Surrogate-model predictions

ML-predicted r2SCAN+rVV10 gives Fm-3m HgPo(110) on F-43m GaSb(110) (remark: this method failed a lab check: work of separation) a work per unit area to separate the interface into two free surfaces of 1.02 J/m².